## Ti3V3Sb2Te5 (Immm)
ML-PBEsol with spin–orbit coupling results
ρ(300 K): 132 uOhm cm

## AuBi3Ni (P21/m)
ML-r²SCAN results
ρ(300 K): 41.2 uOhm cm

## C4V5Zr (C2/m)
ML-r²SCAN results
ρ(300 K): 75 uOhm cm

## AlB2W2 (Cmmm)
ML-r²SCAN results
ρ(300 K): 18.5 uOhm cm

## AuGe2MgSr (I-4m2)
ML-r²SCAN results
ρ(300 K): 18.2 uOhm cm

## B4Sc3 (Immm)
ML-r²SCAN results
ρ(300 K): 22.3 uOhm cm

## Ga4GeIrSb4Se4 (I-42m)
ML-r²SCAN results
ρ(300 K): 98 uOhm cm

## Al3MoSiV (C2)
ML-GGA-PBEsol results
ρ(300 K): 53 uOhm cm